Machine-learning estimates, not calculations

crystal  space group  system  theory  remark  result
α-SnO  P4/nmm  Sr on Sn's site next to interstitial Fe  ML-predicted HSE06 hybrid DFT  shallow levels aren't counted  transition level above valence band (+1/0) 0.61 eV
hexagonal La2O3  P-3m1  Ga on O's site next to In on La's site  ML-HSE06 hybrid DFT  shallow levels aren't counted  transition level above valence band (-2/-3) 4.67 eV
4H-silicon carbide  P63mc, no. 186  Be–Sc complex (Be_{C}–Sc_{Si})  ML-estimated HSE06 hybrid DFT  shallow levels aren't counted  transition level above valence band (+1/0) 0.48 eV
tetragonal strontium titanate  -  Sc–N complex (Sc_{Ti}–N_{i})  ML-estimated HSE06 hybrid DFT  shallow levels aren't counted  transition level above valence band (0/-1) 1.9 eV
HfO2  Pca21  F on O's site next to Si on O's site  estimated HSE06 hybrid DFT  shallow levels aren't counted  transition level above valence band (+5/+3) 2.62 eV
Si2N2O  Cmc21  I on O's site next to interstitial N  ML-estimated HSE06 hybrid DFT  shallow levels aren't counted  transition level above valence band (-2/-4) 6.47 eV
C  Fd-3m  Sn on C's site next to interstitial Cl  ML-HSE06 hybrid DFT  shallow levels aren't counted  transition level above valence band (0/-1) 4.11 eV
cubic indium oxide  -  Be–N complex (Be_{In}–N_{O})  ML-estimated HSE06 hybrid DFT  shallow levels aren't counted  transition level above valence band (+4/+3) 1.17 eV
monoclinic HZO (HfZrO4)  Pc, no. 7  Be–Be complex (Be_{Hf}–Be_{Hf}), an ordered alloy  ML-predicted HSE06 hybrid DFT  shallow levels aren't counted  transition level above valence band (-2/-4) 2.02 eV
2H-molybdenum disulfide  P63/mmc, no. 194  Si–vacancy complex (Si_{Mo}–Vac_{S})  ML-HSE06 hybrid DFT  shallow levels aren't counted  transition level above valence band (0/-1) 0.18 eV
2H-tungsten diselenide  P63/mmc, no. 194  Hf–Nb complex (Hf_{W}–Nb_{W})  estimated HSE06 hybrid DFT  shallow levels aren't counted  transition level above valence band (-1/-2) 0.64 eV
InGaZnO4  P2/m  Mg on Ga's site next to Mn on In's site, an ordered alloy  ML-estimated HSE06 hybrid DFT  shallow levels aren't counted  transition level above valence band (0/-1) 1.28 eV
monoclinic zirconia  -  Li–vacancy complex (Li_{Zr}–Vac_{Zr})  ML-estimated HSE06 hybrid DFT  shallow levels aren't counted  transition level above valence band (-5/-7) 2.77 eV
cubic boron arsenide  -  Be–F complex (Be_{B}–F_{As})  ML-predicted HSE06 hybrid DFT  shallow levels aren't counted  transition level above valence band (+1/0) 0.83 eV
sapphire (alumina)  -  C–F complex (C_{Al}–F_{i})  ML-HSE06 hybrid DFT  shallow levels aren't counted  transition level above valence band (0/-2) 5.32 eV
alpha-quartz silica  -  F–Lu complex (F_{O}–Lu_{Si})  ML-predicted HSE06 hybrid DFT  shallow levels aren't counted  transition level above valence band (0/-2) 6.51 eV
aluminum nitride (AlN)  -  pair made of a substitutional O impurity at the N site and an interstitial vanadium atom  estimated HSE06 hybrid DFT  shallow levels aren't counted  transition level above valence band (+1/0) 4.33 eV
magnesium oxide (MgO)  -  Al–Ge complex (Al_{Mg}–Ge_{Mg})  surrogate HSE06 hybrid DFT  shallow levels aren't counted  transition level above valence band (-1/-3) 6.48 eV
gallium nitride (GaN)  -  Ca–Ge complex (Ca_{Ga}–Ge_{Ga})  estimated HSE06 hybrid DFT  shallow levels aren't counted  transition level above valence band (+1/0) 0.18 eV
rutile (titanium dioxide)  -  Cr–Mn complex (Cr_{i}–Mn_{i})  surrogate HSE06 hybrid DFT  shallow levels aren't counted  transition level above valence band (+4/+3) 2.06 eV
argutite (germanium dioxide)  -  W–Zn complex (W_{Ge}–Zn_{Ge})  surrogate HSE06 hybrid DFT  shallow levels aren't counted  transition level above valence band (+1/0) 0.51 eV
indium phosphide (InP)  -  Sc–H complex (Sc_{In}–H_{i})  estimated HSE06 hybrid DFT  shallow levels aren't counted  transition level above valence band (+1/-1) 1.31 eV
monoclinic gallium oxide  -  Ga–Na complex (Ga_{O}–Na_{Ga})  surrogate HSE06 hybrid DFT  shallow levels aren't counted  transition level above valence band (-1/-2) 4.02 eV
ceria (CeO2)  Fm-3m, no. 225  B–Si complex (B_{Ce}–Si_{Ce})  estimated HSE06 hybrid DFT  shallow levels aren't counted  transition level above valence band (+4/+3) 0.24 eV